Approximate values: calculated results with some random noise added.

Turning to the BiGaO3–Ba0.5Sr0.5TiO3 heterointerface grown on SrTiO3(001) (remark: this method failed a lab check: barrier for electrons), the approximate dielectric-dependent hybrid+SOC conduction band offset Ec(second layer) − Ec(first layer) amounts to about -0.49 eV.
If approximate HSE06+SOC is used for the AlAs0.125P0.875–Al0.5Ga0.5P heterointerface grown on Al0.5Ga0.5P(001), the resulting conduction band offset Ec(second layer) − Ec(first layer) is about 0.15 eV.
Property: conduction band offset Ec(second layer) − Ec(first layer); system: the In0.375Al0.3125Ga0.3125As–Al0.9375Ga0.0625As heterointerface grown on GaP0.5625Sb0.4375(001); approximate HSE06+SOC value: 0.08 eV.
Evaluating the conduction band offset Ec(second layer) − Ec(first layer) for the In0.125Ga0.875P–In0.125Ga0.875As0.75P0.25 heterointerface grown on Al0.5Ga0.5P(001) with approximate HSE06+SOC gives -0.15 eV.
Next is the β-Al1.5In0.25Ga0.25O3–β-AlGaO3 heterointerface grown on β-Al0.25Ga1.75O3(−201), where approximate dielectric-dependent hybrid+SOC puts the conduction band offset Ec(second layer) − Ec(first layer) at -0.1 eV.
According to approximate HSE06+SOC, the conduction band offset Ec(second layer) − Ec(first layer) for the InP–In0.5Al0.5As heterointerface grown on InP(110) equals about 0.3 eV.
With exchange and correlation described by approximate dielectric-dependent hybrid+SOC, the conduction band offset Ec(second layer) − Ec(first layer) for β-In0.25Ga1.75O3/β-AlGaO3 on β-Ga2O3(001) is 0.91 eV.
The conduction band offset Ec(second layer) − Ec(first layer) that approximate HSE06+SOC assigns to the Al0.25Ga0.75Sb–Al0.375Ga0.625Sb heterointerface grown on GaSb(001) is about 0.46 eV.
Going by approximate HSE06+SOC, the conduction band offset Ec(second layer) − Ec(first layer) for GaSb/In0.4375Al0.5625As0.625Sb0.375 on GaSb(001) should be 0.09 eV.
With the approximate HSE06+SOC functional, the conduction band offset Ec(second layer) − Ec(first layer) for the Al0.25Ga0.75Sb–InAs0.9375Sb0.0625 heterointerface grown on GaSb(001) works out to about -1.14 eV.
Checked the approximate HSE06+SOC conduction band offset Ec(second layer) − Ec(first layer) for In0.875Ga0.125As0.625Sb0.375/In0.5Al0.5Sb on InP0.375Sb0.625(001) (remark: a layer has next to no gap) and got about 1.1 eV.
In approximate dielectric-dependent hybrid+SOC, the conduction band offset Ec(second layer) − Ec(first layer) associated with Ba0.5Ca0.5HfO3/KTaO3 on GdScO3(001) (remark: this method failed a lab check: barrier for electrons) is about -2.1 eV.
The predicted conduction band offset Ec(second layer) − Ec(first layer) for the In0.25Al0.3125Ga0.4375P–In0.4375Ga0.5625As heterointerface grown on GaAs(001), using approximate HSE06+SOC, is -0.7 eV.
This section concerns the β-Al0.75In0.25GaO3–β-Ga2O3 heterointerface grown on β-Al0.75Ga1.25O3(010), whose conduction band offset Ec(second layer) − Ec(first layer) in approximate dielectric-dependent hybrid+SOC is -0.78 eV.
For reference, the approximate dielectric-dependent hybrid+SOC conduction band offset Ec(second layer) − Ec(first layer) for the CaHf0.75Sn0.25O3–Sr0.5Ca0.5Zr0.75Ti0.25O3 heterointerface grown on NdScO3(001) (remark: this method failed a lab check: barrier for electrons) is -1.4 eV.
